# Machine-learning estimates (not calculations)

orthorhombic MgAlSbTe (space group Pca2₁, orthorhombic), N replacing Te, at the chemical potential limit most favorable to the defect | ML-r2SCAN+rVV10 with HSE06 band edges (remark: further charges may be stable) | E_form (E_F at midgap) 2.29 eV
monoclinic Cs₅V₂Se₆ (cesium vanadium selenide) (space group C2/m, monoclinic), Cs vacancy, at the chemical potential limit most favorable to the defect | ML-r2SCAN with HSE06 band edges (remark: further charges may be stable) | E_form (E_F at midgap) 0.37 eV
Ba5Zr4TiO15 (space group Cm), Zr on Ti's site, in the growth that favours it most | ML-r2SCAN with HSE06 band edges (remark: further charges may be stable) | E_form (E_F at midgap) -0.16 eV
tetragonal Mg₃YN₃ (magnesium yttrium nitride) (space group P4/mmm, tetragonal), Al replacing Mg, at the chemical potential limit most favorable to the defect | ML-r2SCAN with HSE06 band edges (remark: further charges may be stable) | E_form (E_F at midgap) -0.24 eV
orthorhombic BaYCuTe₃ (barium yttrium copper telluride) (space group Cmcm, orthorhombic), N replacing Te, at the chemical potential limit most favorable to the defect | ML-r2SCAN+rVV10 with HSE06 band edges (remark: further charges may be stable) | E_form (E_F at midgap) 2.12 eV
ScSeF (space group P4/nmm), Se vacancy, in the growth that favours it most | ML-r2SCAN with HSE06 band edges (remark: further charges may be stable) | E_form (E_F at midgap) 0.38 eV
orthorhombic RbKPdS₂ (rubidium potassium palladium sulfide) (space group Imm2, orthorhombic), S vacancy, at the chemical potential limit most favorable to the defect | ML-r2SCAN+rVV10 with HSE06 band edges (remark: further charges may be stable) | E_form (E_F at midgap) 1.41 eV
orthorhombic Ag₂GeSe₂S (space group Cmc2₁, orthorhombic), S-on-Ge antisite, at the chemical potential limit most favorable to the defect | ML-r2SCAN+rVV10 with HSE06 band edges (remark: further charges may be stable) | E_form (E_F at midgap) 1.38 eV
orthorhombic KNaTe (potassium sodium telluride) (space group Pnma, orthorhombic), Sb replacing Te, at the chemical potential limit most favorable to the defect | ML-r2SCAN+rVV10 with HSE06 band edges (remark: further charges may be stable) | E_form (E_F at midgap) 0.63 eV
Na8Pd4TeS7 (space group Pm), Tb on Te's site, in the growth that favours it most | ML-r2SCAN+rVV10 with HSE06 band edges (remark: further charges may be stable) | E_form (E_F at midgap) 2.62 eV
tetragonal La₂MgO₂Se₂ (space group P4̄m2, tetragonal), P replacing Se | an ML model of the study of a defect (r2SCAN, against HSE06's band edges) (remark: further charges may be stable) | mid-gap defect formation energy in the most favourable chemical-potential limit 0.78 eV
orthorhombic BaYHO₂ (space group Imma, orthorhombic), O self-interstitial, at the chemical potential limit most favorable to the defect | ML-r2SCAN with HSE06 band edges (remark: further charges may be stable) | E_form (E_F at midgap) 0.72 eV
Na2HfSi2O7 (space group P-1), F on O's site, in the growth that favours it most | ML-r2SCAN with HSE06 band edges (remark: further charges may be stable) | E_form (E_F at midgap) 0.01 eV
rhombohedral ZnThO₃ (zinc thorium oxide) (space group R3̄, rhombohedral), Zn self-interstitial, at the chemical potential limit most favorable to the defect | ML-r2SCAN with HSE06 band edges (remark: further charges may be stable) | E_form (E_F at midgap) 0.63 eV
cubic barium magnesium tungstate (Ba₂MgWO₆) (space group Fm3̄m, cubic), Cs replacing Ba, at the chemical potential limit most favorable to the defect | ML-r2SCAN with HSE06 band edges (remark: further charges may be stable) | E_form (E_F at midgap) 0.86 eV
tetragonal MgAs₂ (magnesium arsenide) (space group I4₁22, tetragonal), P replacing As, at the chemical potential limit most favorable to the defect | ML-r2SCAN with HSE06 band edges (remark: further charges may be stable) | E_form (E_F at midgap) 0.10 eV